Surrogate-model predictions

Calculations on C2/m Nb2Se(001) on Pm-3m TbZn(100) with ML-r²SCAN+rVV10 yield a work of separation W_sep of 2.32 J/m². Calculations on Er(10-10) (P63/mmc) on a RbI(100) (Fm-3m) substrate with ML-r²SCAN+rVV10 (remark: this method failed a lab check: work of separation) yield a work of separation W_sep of 0.39 J/m².